ML-r2SCAN gives Mo5Ge (#71) a ΔE_f of 0.01 eV atom⁻¹.

ML-r2SCAN with HSE06's shift predicts that amorphous Al38Sn21Te16Se25 (remark: a learned potential made the glass; this method failed a lab check) has a predicted Tauc gap of 1.15 eV.

ML-HSE06 with spin–orbit coupling predicts that the junction between AlGaAs (Al fraction 0.8125) and InGaP (In fraction 0.875), (110) orientation, at the in-plane lattice constant of InP (remark: this method failed a lab check) has a VBM of the first layer relative to the second layer of 0.14 eV.

ML-r2SCAN gives Fe9Nb2Zr (#166) an unscreened plasma frequency of 2.69 eV.

ML-r2SCAN+rVV10 predicts that BiBa3As3 (#198) has a ΔE_f of -1.18 eV atom⁻¹.

ML-r2SCAN+rVV10 with HSE06 band edges predicts that single-layer palladium diselenide supported on magnesium(0001) (remark: this method failed a lab check) has an electron Schottky barrier of 0.91 eV.

ML-r2SCAN gives CaLa3Bi2N3O4 (Pmn21) an electronic part of the relative permittivity at the r²SCAN level of 6.77.

ML-r2SCAN+rVV10 predicts that RhP2 (Cm) has a predicted energy band gap of 0.39 eV.

ML-r2SCAN gives the (100) surface of K4GeO4 (P-1) (from the bulk band edges) an E_vac − E_VBM of 3.37 eV.

ML-r2SCAN+rVV10 gives C10Cs7BrClNO (#2) a m_e* of 1.63 m_e.

ML-r2SCAN with HSE06 band edges gives Gd3Si5 on O-terminated diamond(001) (remark: this method failed a lab check; 4f levels left out) an electron Schottky barrier of 2.94 eV.

ML-r2SCAN predicts that FrRb2Ba4Ge3F23 (C2/m) has a hole effective mass of 21.4 m_e.

ML-r2SCAN predicts that Ba3Sr3ThO8 (Fm-3m) has a G of 44.1 GPa.

ML-r2SCAN predicts that neutral V_N in La3Ca2N4 (#12) (N-rich) has a formation energy E_f of 2.66 eV.

ML-r2SCAN+rVV10 predicts that monolayer WSi2N4 on ZrN(100) has an ideal work of separation (unrelaxed) of 0.61 J/m^2.

ML-r2SCAN+rVV10 predicts that cerium(001) deposited on anti-CdI2-type tantalum hemicarbide (0001) (remark: this method failed a lab check) has a W_sep of 3.42 J/m^2.